* C₁₅H₁₀O₃ in P4̄m2: ML-r2SCAN+rVV10 shifted to the HSE06 gap estimated onset–gap separation (E_onset − E_gap) 0.053 eV
* orthorhombic Cu₂GeTe₃(121)/orthorhombic La₂TiO₅(001) Schottky contact: ML-r2SCAN+rVV10 with HSE06 band edges (remark: this method failed a lab check) p-type Schottky barrier height 2.77 eV
* AgFLaSb in P4/nmm: ML-r²SCAN basal-plane hole effective mass 0.212 m_0
* Ca₂CoIn₄Pt in Amm2: ML-r²SCAN ε_2 at 1 eV excluding the intraband (Drude) term 29.8
* Li₄Sb₄Sc₃ in Immm: ML-r²SCAN ε_2 at 0.75 eV excluding the intraband (Drude) term 5.7
* BrKO₃ in R3c: ML-r²SCAN electron Fröhlich coupling constant 5.0
* Pbca HfO2(001) on I-42d ZnSiAs2(100), fit 4: ML-r2SCAN+rVV10 with HSE06 band edges conduction-band edge of HfO₂ above that of ZnSiAs₂ 0.18 eV
* F₂I₂O₆Si₂ in P2₁2₁2₁: ML-r2SCAN+rVV10 estimated E_g^dir (with SOC) 3.05 eV
* Ra2Si3F16 in P2/c: ML-r²SCAN estimated hydrostatic deformation potential of the lowest direct gap (dE/d ln V) -4.87 eV
* Nd(HCO₂)₃ in R3m: ML-r2SCAN shifted to the HSE06 gap n_o(589 nm) 1.73
* MgPZn in F4̄3m: ML-r²SCAN cell volume per atom 18.3 A^3/atom
* rhombohedral B₁₃C₂(0001)/BaGe₂O₅(100) (Pnma): ML-r2SCAN+rVV10 interface dipole (ID) 3.38 eV